Estimates, from a fitted model

Columns: ML-estimated ionization potential I_p [eV]; ML-estimated static dielectric constant; ML-estimated Debye temperature Θ_D [K]
cesium palladium iodide Cs3Pd2I9, 5.87 8.0 99.6
gallium sulfide Ga9S14, 6.88 9.5 310
neodymium silver selenide NdAgSe2, 5.89 17.8 210
AlI, 5.15 13.7 172
bismuth gold oxide Bi3AuO6 (P-1), 5.80 26.5 238
InO, 5.82 10.8 274